rhombohedral intermetallic FeCa$_7$ (R$\bar{3}$) by ML-r²SCAN => plasma energy ħω_p 2.3 eV
trigonal Co$_2$N (cobalt nitride) (P$\bar{3}$1m) by ML-r²SCAN => plasma energy ħω_p 2.0 eV
Y6NiSe3S2 (C2/m) by ML-r²SCAN => plasma energy ħω_p 2.2 eV
BaRhIn (Pnma) by ML-r²SCAN => plasma energy ħω_p 3.2 eV
Pd5Ga (C2/m) by ML-r²SCAN => plasma energy ħω_p 4.8 eV
LaIrSi (P213) by ML-r²SCAN => plasma energy ħω_p 2.5 eV
monoclinic intermetallic Ti$_3$CoPd (P2$_1$/m) by ML-r²SCAN => plasma energy ħω_p 2.1 eV
Tm3CrC3 (Cmcm) by ML-r²SCAN => plasma energy ħω_p 2.0 eV
monoclinic Cu$_2$PF$_6$ (C2/c) by ML-r²SCAN+U+rVV10 => plasma energy ħω_p 1.3 eV
hexagonal intermetallic Sc$_3$Au$_2$Sn$_3$ (P$\bar{6}$2m) by ML-r²SCAN => plasma energy ħω_p 3.9 eV
orthorhombic MgZr$_2$Sc$_7$H$_6$N (Imm2) by ML-r²SCAN, from the Fermi surface => ⟨ħω_p⟩ 2.1 eV
orthorhombic Mg$_3$Ga$_6$CuGeRh (Pnma) by ML-r²SCAN => plasma energy ħω_p 4.5 eV